Estimates from a network trained on simulations (not first-principles results)

ML-HSE06 hybrid DFT gives amorphous As17Si8Se53Te22 (remark: a learned potential made the glass) an estimated electronic gap not counting tail states of 1.92 eV.
ML-r2SCAN meta-GGA gives a-Mg-Si-O-N (cation ratio Mg:Si = 71:29, N/(N+O) = 0.33) (remark: a learned potential made the glass) an estimated electronic band gap taking tail states into account of 2.78 eV.
ML-r2SCAN+D3 predicts that a-Ge–As–Se (49 at.% Ge, 42 at.% As and 9 at.% Se) (remark: a learned potential made the glass) has an estimated electronic gap not counting tail states of 1.26 eV.
ML-r2SCAN+D3 gives a-Si–As–Te–Se (13 at.% Si, 26 at.% As, 11 at.% Te and 50 at.% Se) (remark: a learned potential made the glass) an estimated electronic gap not counting tail states of 1.71 eV.
ML-HSE06 hybrid DFT predicts that a-Ge–Si–Te–Se (23 at.% Ge, 5 at.% Si, 64 at.% Te and 8 at.% Se) (remark: a learned potential made the glass) has an estimated electronic gap not counting tail states of 1.36 eV.
ML-HSE06 hybrid DFT predicts that a-SiSrTaOx (Si:Sr:Ta = 78:15:7) (remark: a learned potential made the glass) has an estimated electronic band gap taking tail states into account of 5.30 eV.
ML-HSE06 hybrid DFT gives a-As–Se–S (49 at.% As, 22 at.% Se and 29 at.% S) (remark: a learned potential made the glass) an estimated electronic gap not counting tail states of 2.31 eV.
ML-r2SCAN+D3 gives a-Ge–Si–Sb–Se–S (26 at.% Ge, 12 at.% Si, 8 at.% Sb, 26 at.% Se and 28 at.% S) (remark: a learned potential made the glass) an estimated electronic gap not counting tail states of 1.72 eV.
ML-r2SCAN+D3 predicts that a-Ge–As–S (26 at.% Ge, 8 at.% As and 66 at.% S) (remark: a learned potential made the glass) has an estimated electronic gap not counting tail states of 2.37 eV.
ML-r2SCAN meta-GGA gives a-Si0.61Mg0.14La0.13Al0.12Ox (remark: a learned potential made the glass) an estimated electronic band gap taking tail states into account of 4.37 eV.
ML-HSE06 hybrid DFT predicts that a-Si0.6La0.34Mg0.06Ox (remark: a learned potential made the glass) has an estimated electronic band gap taking tail states into account of 5.78 eV.
ML-r2SCAN+D3 gives a-Si–Se (35 at.% Si and 65 at.% Se) (remark: a learned potential made the glass) an estimated electronic gap not counting tail states of 2.41 eV.